ML estimates for known or invented materials

At the ML-r²SCAN+rVV10 with HSE06 band edges level, monolayer MoSi2N4 on HfN(100) (remark: this method failed a lab check) shows an n-SBH of -0.15 eV.
According to ML-r²SCAN, NbTa/a-ZrO2, with 7 interfacial O atoms per nm² (remark: a learned potential made the glass; this method failed a lab check) has a WF_eff of 4.04 eV.
At the ML-r²SCAN level, KRb3Li3Pb4AuO12 (P21/m) shows a predicted E_g of 1.06 eV.
At the ML-RPBE level, the (100) surface of HfN (Fm-3m) shows a ΔE_ads(OH) at the RPBE level of -1.71 eV.